Estimated by a model fitted to DFT

| Crystal | Theory | Remark | Result |
|---|---|---|---|
| Au (111) deposited on TiO2-terminated BaTiO3 (001) | ML-estimated r²SCAN+rVV10 | this method failed a lab check: a work of adhesion's change between two substrates | reversible work per unit area to separate the interface into two free surfaces 0.85 J/m^2 |
| Sc5Si3 (10-10) [P6_3/mcm]/PtSe2 (0001) [P-3m1] junction | ML-estimated r²SCAN+rVV10 | - | work per unit area to separate the interface into two free surfaces 1.91 J/m^2 |
| Ni3Si (100) [Pm-3m]/BaO2 (001) [I4/mmm] junction | ML-estimated r²SCAN+rVV10 | this method failed a lab check: work of separation | work per unit area to separate the interface into two free surfaces 3.49 J/m^2 |
| HfRu (110) [Pm-3m]/Sn (110) [I4_1/amd] junction | ML-estimated r²SCAN+rVV10 | - | work per unit area to separate the interface into two free surfaces 2.57 J/m^2 |